Estimates from a network trained on simulations (not calculations)

V2Fe10Ni13Rh6 intermetallic (space group P4mm, No. 99)
functional: ML-r²SCAN
ε2^inter(2 eV): 34.3

Sr3Y7Zn22Ga3 (space group P4/mmm)
functional: ML-r²SCAN
ε2^inter(2 eV): 20.0

cobalt iridium arsenide (CoIrAs6) (space group C2/m, No. 12)
functional: ML-r²SCAN
ε2^inter(2 eV): 12.8

Sr5Sc2In2Ga6Ni6 (space group I-4m2, No. 119)
functional: ML-r²SCAN
ε2^inter(2 eV): 16.1

CuPd3Zn4 intermetallic (space group R-3m, No. 166)
functional: ML-r²SCAN
ε2^inter(2 eV): 3.83

Sc4Cu2TeSeO6 (space group Pmmm, No. 47)
functional: ML-r²SCAN
ε2^inter(2 eV): 1.00

YMgCu6 intermetallic (space group C2/m, No. 12)
functional: ML-r²SCAN
ε2^inter(2 eV): 11.6

lanthanum platinum antimonide (LaPt2Sb2) (space group P4/nmm, No. 129)
functional: ML-r²SCAN
ε2^inter(2 eV): 17.8

LaMo2Al4 intermetallic (space group I4/mmm, No. 139)
functional: ML-r²SCAN
ε2^inter(2 eV): 18.3

Co5SiIr2Pt (space group P-4m2)
functional: ML-r²SCAN
ε2^inter(2 eV): 26.8

Sr4LaAl8Ni2Pd (space group Amm2)
functional: ML-r²SCAN
ε2^inter(2 eV): 14.3

Sr8PdCd2 (space group C2/m)
functional: ML-r²SCAN
ε2^inter(2 eV): 7.4

Ta2Ti28Co7SbP7 (space group R3m, No. 160)
functional: ML-r²SCAN
ε2^inter(2 eV): 24.8

Sn4MoIn5 intermetallic (space group P4/mmm, No. 123)
functional: ML-r²SCAN
ε2^inter(2 eV): 28.6

ScGeZr (space group I4mm, No. 107)
functional: ML-r²SCAN
ε2^inter(2 eV): 17.4

PtSePd (space group I4mm, No. 107)
functional: ML-r²SCAN
ε2^inter(2 eV): 20.1

Ba2Zn3Ge (space group Pmm2)
functional: ML-r²SCAN
ε2^inter(2 eV): 9.3

Y3Pd2Zn3 intermetallic (space group P-62m, No. 189)
functional: ML-r²SCAN
ε2^inter(2 eV): 12.6

Ca13Mg2Tl4Ga8 intermetallic (space group C2/m, No. 12)
functional: ML-r²SCAN
ε2^inter(2 eV): 17.4

zirconium zinc phosphide (Zr2ZnP3) (space group P-4m2, No. 115)
functional: ML-r²SCAN
ε2^inter(2 eV): 12.1

yttrium silver telluride (Y2AgTe) (space group R-3m, No. 166)
functional: ML-r²SCAN+rVV10
ε2^inter(2 eV): 7.0

Ba4Rh2Ag5 intermetallic (space group F-43m, No. 216)
functional: ML-r²SCAN
ε2^inter(2 eV): 14.8

bismuth platinum protactinium oxide (Bi2PtPaO6) (space group Fm-3m, No. 225)
functional: ML-r²SCAN
ε2^inter(2 eV): 1.30

SrAgGa2Ta (space group I-4m2)
functional: ML-r²SCAN
ε2^inter(2 eV): 18.0

MgCu3V3 intermetallic (space group P6_3/m, No. 176)
functional: ML-r²SCAN
ε2^inter(2 eV): 27.4

MnRhSiAl (space group Pmmm, No. 47)
functional: ML-r²SCAN
ε2^inter(2 eV): 15.1

hafnium niobium fluoride (Hf2Nb2F) (space group I4/mmm, No. 139)
functional: ML-r²SCAN
ε2^inter(2 eV): 19.7

Ag2Pd8Sn (space group C2/m)
functional: ML-r²SCAN
ε2^inter(2 eV): 18.1

NbNi2Ir intermetallic (space group Cmcm, No. 63)
functional: ML-r²SCAN
ε2^inter(2 eV): 40.8

BaSr3Mg4Sn4 intermetallic (space group P4/nmm, No. 129)
functional: ML-r²SCAN
ε2^inter(2 eV): 25.7

CaSc2In4Fe3Co2 (space group I4mm)
functional: ML-r²SCAN
ε2^inter(2 eV): 18.4

Pd2ZnAu6 intermetallic (space group C2/m, No. 12)
functional: ML-r²SCAN
ε2^inter(2 eV): 11.8